{"formula": "calcium(111)/WSi-terminated W5Si3-structured pentatungsten trisilicide (110)", "xc": "ML-r2SCAN+rVV10", "equilibrium interfacial distance d_0 [Å]": 2.21}